Os(0001)/AlF3(01−12) by ML-r²SCAN+rVV10 (remark: this method failed a lab check) → interfacial cleavage energy 0.46 J/m^2